Task: estimate the ML-r2SCAN+rVV10 result for LaAc2Rb9Sb6O18 in P-1.
Answer: mh* 4.0 mₑ